Rough figures, taken from calculations and perturbed at random

approximate HSE06 run on C in Fd-3m, nearest-neighbor pair of Mg in place of one C atom and B in place of one C atom finished: charge-conserving binding energy for B_C(-1) + Mg_C(+1) + h⁺ → B_C–Mg_C(+1) = 2.93 eV
approximate HSE06 run on polar orthorhombic HfO2, Al_Hf-Y_Hf complex (remark: the host may rearrange around Al_Hf–Y_Hf(+2); the host may rearrange around Al_Hf(+1); the host may rearrange around Y_Hf(+1)) finished: binding energy for Al_Hf(+1) + Y_Hf(+1) → Al_Hf–Y_Hf(+2) = 1.34 eV